Estimates for ideal, clean interfaces

ML-r2SCAN+rVV10 run on HgIn(11-20) on a PtCoO2(0001) substrate finished: W_sep = 3.2 J/m^2
ML-r2SCAN+rVV10 run on ScB2(10-11) on a WSi2(110) substrate finished: W_sep = 3.5 J/m^2
ML-r2SCAN+rVV10 run on B(01-12) on a Sr2Ge(100) substrate finished: W_sep = 2 J/m^2
ML-r2SCAN+rVV10 run on Os(10-10) on a CoB(001) substrate finished: W_sep = 5.1 J/m^2
ML-r2SCAN+rVV10 run on rhenium diboride-type ReB2(11−20) with a La(111) overlayer (remark: this method has passed no lab check, and failed one on pairs that react) finished: W_sep = 3.6 J/m^2
ML-r2SCAN+rVV10 run on Th(111) on a Pd13Te3(111) substrate finished: W_sep = 4.1 J/m^2
ML-r2SCAN+rVV10 run on P-6m2 WN(10-10) on P63/mmc Tl(10-10) finished: W_sep = 0.9 J/m^2
ML-r2SCAN+rVV10 run on IrO2(110) on a Mo2N(001) substrate finished: W_sep = 3.6 J/m^2